## Ga4IrRh3Pt2 (P-4m2)
ML-DFT (r2SCAN) results
shear modulus: 77 GPa